Estimated by a model fitted to DFT

| Formula | Case | Method | Remark | Ε(-1/-2) above the valence band maximum [eV] |
|---|---|---|---|---|
| baddeleyite-type HfO2 | Ag_Hf-Cu_i pair | surrogate HSE06 | shallow levels aren't counted | 3.34 |